# Approximate values from a learned model

Within ML-r2SCAN, a (101̄0)-oriented surface of hexagonal zirconium rhenium nitride (ZrRe₄N₈) in P6₃/mmc is found to have a work function of 4.85 eV.
A (311)-oriented surface of cubic Co₂Bi₉Rh₂ intermetallic in Fm3̄m was studied in ML-r2SCAN, where its work function equals 4.13 eV.
Within ML-r2SCAN, a (012)-oriented surface of orthorhombic Cr₃Pb intermetallic in Pmmn is found to have a work function of 4.13 eV.
Within ML-r2SCAN, the (011) surface of CeEr3Sc4Si3Ge in Fmmm is found to have a work function of 3.13 eV.
The (100) surface of Rb4U3S10 in I4/mmm was studied in ML-r2SCAN, where its work function equals 4.45 eV.
The (10-11) surface of MgNi6Al8 in R-3 was studied in ML-r2SCAN, where its work function equals 4.08 eV.
The (010) surface of U2GeO2 in Fdd2 was studied in ML-r2SCAN, where its work function equals 3.09 eV.
Within ML-r2SCAN+rVV10, the (20-1) surface of Sr3Ge2N2 in P21/m is found to have a work function of 2.85 eV.